Learned estimates of DFT results for possibly hypothetical materials:

ML-r²SCAN+rVV10 with HSE06 band edges run on hexagonal AlAs [P6_3mc], As vacancy (remark: further charges may be stable) finished: charge-state transition level (+/0) referenced to the VBM = 1.21 eV
ML-r²SCAN+rVV10 with HSE06 band edges run on Nb3Se4(10-10) (P6_3/m)/AlP(110) (F-43m) (remark: this method failed a lab check) finished: n-type Schottky barrier = 0.71 eV
ML-r²SCAN run on Sr7La4Ga14Cu2Ni40 [Immm], (103) surface finished: γ_surf = 1.33 J/m^2
ML-r²SCAN run on Re2P on 4H-SiC(0001) finished: specific interface energy γ_i = 1.93 J/m^2
ML-r²SCAN run on monoclinic Fe5Zn [Pm] finished: ω_p = 5.59 eV
ML-r²SCAN run on Tb2O2Te [I4/mmm] finished: shear modulus G = 42.7 GPa
ML-r²SCAN with hybrid band edges run on a-LuGaO3 gate dielectric on 4H-SiC (remark: a learned potential made the glass; this method failed a lab check) finished: CBO (insulator relative to the semiconductor) = -0.33 eV
ML-HSE06 run on rhombohedral SiSn(BO3)2 [R-3] finished: predicted VBM–CBM gap = 5.00 eV
ML-r²SCAN+rVV10 run on I4/mmm La2O2Te(101) on Pnnm FeP2(101) (remark: this method failed a lab check) finished: work of separation = 0.85 J/m^2
ML-r²SCAN+rVV10 run on tetragonal Ag2CdSnSe4 (102) [I-42m], from the bulk band edges finished: ionisation energy = 5.58 eV
ML-r²SCAN run on a-SiO2/a-HfO2 interface with Cs–Al oxide interlayer (cation ratio 75:25) (remark: a learned potential made the glass; this method failed a lab check; the HfO2 is largely crystalline) finished: threshold-voltage change (ΔV_TH) = -1.750 V
ML-r²SCAN+rVV10 run on monolayer SnSe on ZrSiS finished: work of adhesion W_adh for rigid separation = 0.39 J/m^2
ML-HSE06 run on triclinic NaPr(SO4)2 [P-1] (remark: 4f levels left out) finished: predicted VBM–CBM gap = 7.56 eV
ML-r²SCAN+rVV10 run on Co2FeGa(110) (Fm-3m)/CuNbO3(110) (C2/m) interface, coincidence cell 2 (remark: this method failed a lab check) finished: work of separation = 1.59 J/m^2
ML-r²SCAN run on hexagonal AgInSc2O4 [P-6m2] finished: incompressibility = 131 GPa
ML-r²SCAN+rVV10 with HSE06 band edges run on NbSe2(0001) (P6_3/mmc)/KDyS2(10-14) (R-3m) (remark: this method failed a lab check; 4f levels left out) finished: n-type Schottky barrier = 2.74 eV
ML-r²SCAN+rVV10 with HSE06 band edges run on Co(0001) on KBr(001) (rock salt structure) finished: n-type Schottky barrier = 2.26 eV
ML-HSE06 + SOC run on In0.9375Ga0.0625As0.9375Sb0.0625/InAs0.375P0.625 on GaAs0.25Sb0.75(001) (remark: this method failed a lab check) finished: conduction band lineup (second layer measured from the first layer) = 0.30 eV
ML-r²SCAN+rVV10 run on Fm-3m VH2(111) on Fm-3m Cu(110), fit 4 (remark: this method failed a lab check) finished: work of separation = 2.27 J/m^2
ML-r²SCAN+rVV10 run on trigonal Mn5Bi2S8 (0001) [P-3m1] finished: ionisation energy = 5.10 eV
ML-GGA-PBEsol run on Rh3Zn21Ag2Au10 [C2/m] finished: ΔE_f = -0.22 eV per atom
ML-r²SCAN run on trigonal Ba3Sr3Hf2Zn6Ge7 [P312] finished: ω_p = 1.97 eV
ML-r²SCAN run on monoclinic Ca2Ir2Sn2B [C2/m] finished: ΔE_f = -0.66 eV per atom
ML-HSE06 run on BaCdS2 [C2/c] finished: predicted VBM–CBM gap = 3.12 eV
ML-r²SCAN run on Mg3La on a Ga2AsSb(001) substrate finished: specific interface energy γ_i = -1.08 J/m^2
ML-r²SCAN+rVV10 run on tetragonal BaYTe2F [P4/mmm] finished: ΔE_f = -2.56 eV per atom
an ML model of a dielectric-dependent hybrid + SOC run on KTa0.5Nb0.5O3/BaSn0.25Ti0.75O3 heterostructure on BiScO3(001) (remark: this method failed a lab check) finished: valence band lineup (first layer measured from the second layer) = 0.12 eV
ML-r²SCAN+rVV10 run on a-Ba86Fe14 (density 1.886 g/cm³) (remark: a learned potential made the glass) finished: formation energy = 0.05 eV per atom
ML-r²SCAN+rVV10 run on rhombohedral Pt3Pb2S2 (01-12) [R-3m] finished: electron work function = 4.54 eV
ML-HSE06 run on melt-quenched amorphous 61.1SiO2–24.3La2O3–14.6Sc2O3 (mol%) (remark: a learned potential made the glass) finished: predicted band gap including tail states = 5.69 eV
ML-r²SCAN with HSE06 band edges run on LiCl·2H2O [P21/c], interstitial Li, in the growth that favours it most (remark: further charges may be stable) finished: midgap formation energy = 1.00 eV
ML-r²SCAN+rVV10 run on melt-quenched amorphous Y22As13Si7Se58 (remark: a learned potential made the glass) finished: density = 4.68 g/cm³